ML-DFT-r2SCAN gives Ir2WGe6 (iridium tungsten germanide) in C222 a shear modulus μ of 103 GPa.
ML-DFT-r2SCAN gives Nb3Sn on ZnO(000-1) an interfacial energy γ of -1.49 J/m^2.
ML-HSE06+SOC predicts that the GeSn (Sn fraction 0.03125)/InP heterojunction, coherently strained to (110)-oriented GaAs (remark: this method failed a lab check) has a ΔE_c (InP relative to Ge0.96875Sn0.03125) of 0.01 eV.
ML-r2SCAN+rVV10 gives amorphous Ta66Co34 oxide (remark: a learned potential made the glass) a ΔE_form of -2.76 eV/atom.
ML-B3LYP predicts that NaYTi15O32 (sodium yttrium titanium oxide) in Pmm2 has an optical dielectric constant of 4.23.
ML-HSE06 with spin-orbit coupling where it matters, averaged at 300 K, over all directions predicts that SnSiAs2 in R3m has an avg. m_h* at the HSE06 level of 0.259 m_0.
ML-DFT-r2SCAN gives a neutral O vacancy in EuB4O7 in Pmn21 (O-rich) an E_f of 6.09 eV.
ML-DFT-r2SCAN predicts that the (111) facet of Sc-Cd-Cu compound ScCdCu4 in F-43m has a γ_surf of 1.55 J/m^2.
ML-r2SCAN with HSE06 band edges predicts that V_Cu in Cu2ScCrO4 (copper scandium chromium oxide) in P-3m1 (remark: further charges may be stable) has an acceptor ionization energy (0/-1) of 0.24 eV.
ML-DFT-r2SCAN predicts that neutral V_In in Y-Zn-In compound YZn4In in F-43m (In-rich) has an E_f of 0.62 eV.
ML-DFT-r2SCAN gives MgAu2ZnSi (magnesium gold zinc silicide) in P3m1 an incompressibility of 100 GPa.
an ML model of a dielectric-dependent hybrid+SOC gives the PbHfO3/BaZrO3 heterojunction, coherently strained to (001)-oriented SrTiO3 (remark: this method failed a lab check) a ΔE_c (BaZrO3 relative to PbHfO3) of 0.97 eV.
ML-DFT-r2SCAN gives Hf3TiFe8 in R3m a shear modulus μ of 95 GPa.
ML-r2SCAN+rVV10 gives GaLi3GeS5 in Cc a ΔH_f of -1.09 eV/atom.
an ML model of the study of adsorption in HSE06+D4 (starting from r2SCAN's structures) gives a Hf6BAs2(0001) slab in P-6m2 an E_ads of CO (HSE06+D4) of -3.83 eV.
ML-r2SCAN+U gives BaV13O18 in P1 a shear modulus μ of 84 GPa.
ML-DFT-r2SCAN gives Fr2TlYF6 (francium thallium yttrium fluoride) in Fm-3m a predicted band gap of 5.34 eV.
ML-DFT-HSE06 gives Re14H20CN2 in P-1 a predicted band gap of 1.57 eV.
ML-DFT-r2SCAN predicts that amorphous Si53Al47 oxynitride with 29% N (remark: a learned potential made the glass) has an energy of formation per atom of -2.39 eV/atom.
ML-DFT-r2SCAN predicts that AgBi3Te5 (silver bismuth telluride) in C2/m has a shear modulus μ of 14.6 GPa.
ML-r2SCAN+rVV10 with HSE06 band edges gives the SiGe(110) [F-43m]/RuAl2(111) [Fddd] heterojunction, lattice match 2 a ΔE_v (SiGe relative to RuAl2) of -0.45 eV.
ML-DFT-HSE06 predicts that CsRbNa2ZrO4 in Ima2 has a predicted band gap of 4.67 eV.
ML-DFT-r2SCAN predicts that amorphous Ti92Te8 oxide (remark: a learned potential made the glass) has a low-frequency dielectric constant of 31.1.
ML-DFT-r2SCAN gives AsZn4 in I4/mmm a predicted band gap of 0.00 eV.